Approximate values from a learned model for known or invented materials (not simulated directly)

| compound | space group | system | functional | remark | result |
|---|---|---|---|---|---|
| magnesium indium oxide MgIn$_2$O$_4$ | I$\bar{4}$2m | - | ML-r2SCAN+rVV10 | without LO-TO splitting | highest Γ-point phonon frequency 624 1/cm |
| interface of In$_{0.8125}$Ga$_{0.1875}$As with In$_{0.1875}$Al$_{0.3125}$Ga$_{0.5}$Sb, strained to InAs (001) | - | - | ML-HSE06 + spin-orbit coupling | this method failed a lab check | ΔE$_c$ (In$_{0.1875}$Al$_{0.3125}$Ga$_{0.5}$Sb relative to In$_{0.8125}$Ga$_{0.1875}$As) 1.17 eV |
| PtAsSe$_4$ | C2/m | - | ML-r2SCAN+rVV10 | - | E$_f$ -0.20 eV per atom |
| Pd4Zn3 | P6322 | - | ML-r2SCAN meta-GGA | - | estimated electronic band gap 0.00 eV |
| CaNb on amorphous Al2O3 | - | - | ML-r2SCAN meta-GGA | a learned potential made the glass; this method failed a lab check | eWF 3.28 eV |
| BaNb2F12 | P-1 | - | ML-r2SCAN+rVV10 | - | compression modulus 29.7 GPa |
| SrTiO3/Ba0.5Pb0.5TiO3 on SrTiO3(001) | - | - | an ML model of a dielectric-dependent hybrid + spin-orbit coupling | this method failed a lab check | ΔE$_c$ (Ba$_{0.5}$Pb$_{0.5}$TiO$_3$ relative to SrTiO$_3$) -0.20 eV |
| CdSiAs$_2$ (110) [I$\bar{4}$2d] with a BaS (100) [Fm$\bar{3}$m] overlayer | - | - | ML-r2SCAN+rVV10 | this method failed a lab check | work of interfacial separation 0.46 J/m2 |
| La2Sc3Ag6Rh | C2/m | - | ML-r2SCAN meta-GGA | - | compression modulus 76 GPa |
| Y$_3$Mg$_{15}$Co$_{45}$Ag$_5$ intermetallic | P4/mmm | - | ML-r2SCAN meta-GGA | - | bare plasma frequency ω$_{pl}$ 3.63 eV |
| CdAg$_2$SiTe$_2$Se$_2$ | C2 | V$_\text{Cd}$ center, at the defect's most favorable μ limit | ML-r2SCAN with HSE06 band edges | further charges may be stable | E$_{form}$ (E$_F$ at midgap) 0.68 eV |
| melt-quenched amorphous (BaO)$_{0.483}$(SiO$_2$)$_{0.393}$(La$_2$O$_3$)$_{0.124}$ | - | - | ML-r2SCAN with HSE06's shift | a learned potential made the glass; this method failed a lab check | estimated Tauc band gap 5.52 eV |
| ZrNCl monolayer/VSe$_2$ interface | - | - | ML-r2SCAN+rVV10 | - | work of adhesion W$_{adh}$ for rigid separation 0.24 J/m2 |
| GdB2 on CdSe(0001) | - | - | ML-r2SCAN meta-GGA | - | interfacial energy -0.86 J/m2 |
| tantalum germanide Ta$_3$Ge | Cmcm | - | ML-r2SCAN meta-GGA | - | bare plasma frequency ω$_{pl}$ 3.10 eV |
| HfSiO$_4$ (100) [I4$_1$/amd] with a CdSnP$_2$ (110) [I$\bar{4}$2d] overlayer, lattice match 2 | - | - | ML-r2SCAN+rVV10 | this method failed a lab check | work of interfacial separation 0.78 J/m2 |